Predictions of a model fitted to DFT for real and hypothetical materials (not first-principles results):

Compound	Symmetry	Case	Functional	Remark	Acceptor ionization energy (0/-) [eV]
PtSi4O9	P321	Ga atom occupying a Si lattice site	ML-r²SCAN with HSE06 band edges	further charges may be stable	1.49